| compound | space group | theory | energy separation between the two lowest conduction bands [eV] |
|---|---|---|---|
| Y2SnS5 | Pnma | ML-r²SCAN | 0.28 |
| rhombohedral Tl₂GeSe₃O₁₂ | #166 | ML-r²SCAN | 1.80 |
| monoclinic TlSr₂SbO₆ | #14 | ML-r²SCAN | 2.02 |
| tetragonal CaBi₃O₄Cl₃ | #107 | ML-r2SCAN+rVV10 | 1.56 |
| monoclinic CsCO₃ | #14 | ML-r²SCAN | 0.00 |
| cubic Ra₂NaCu₃ReP₃O₁₅ | #225 | ML-r²SCAN | 0.05 |
| orthorhombic BaSr₂CaCl₈ | #47 | ML-r2SCAN+rVV10 | 0.17 |
| monoclinic SrNd₂Y₂Tl₂O₁₀ | #12 | ML-r²SCAN | 0.97 |
| monoclinic Ag₂Zn₂Te₃O₁₂ | #14 | ML-r²SCAN | 1.06 |
| monoclinic K₂Cd₂WO₆ | #12 | ML-r²SCAN | 1.09 |
| CaScF5 | P212121 | ML-r²SCAN | 0.01 |
| rhombohedral SrCaMg₂Be₂H₃N₃ | #146 | ML-r²SCAN | 0.73 |
| rhombohedral Rb₁₆Sn₄Te₉S₃ | #160 | ML-r2SCAN+rVV10 | 0.04 |
| triclinic CsScHBP₂O₉ | #2 | ML-r²SCAN | 0.03 |
| orthorhombic Rb₂Bi(IO₃)₅ | #39 | ML-r²SCAN | 0.09 |
| monoclinic CdCN₃H₆Cl₃ | #15 | ML-r2SCAN+rVV10 | 0.77 |
| Cs5H5I2Cl5F3 | Pm | ML-r2SCAN+rVV10 | 0.41 |
| orthorhombic LiHMoO₃ | #19 | ML-r²SCAN | 0.00 |
| monoclinic Sn₃S₄ | #12 | ML-r2SCAN+rVV10 | 0.87 |
| CaLa2B10O19 | C2 | ML-r²SCAN | 0.02 |
| triclinic SrAsF₅ | #2 | ML-r²SCAN | 0.21 |
| K3H2I | P-3m1 | ML-r2SCAN+rVV10 | 0.83 |
| tetragonal Rb₄H₂Se | #141 | ML-r2SCAN+rVV10 | 0.10 |
| orthorhombic Sr₂MgSb₂ | #36 | ML-r2SCAN+rVV10 | 0.83 |